Surrogate-model predictions

| Crystal | Case | Theory | Remark | Transition level above valence band (-1/-2) [eV] |
|---|---|---|---|---|
| theta-Al2O3 | defect pair of a W substitutional on Al and an Y substitutional on Al | ML-estimated HSE | shallow levels aren't counted | 6.41 |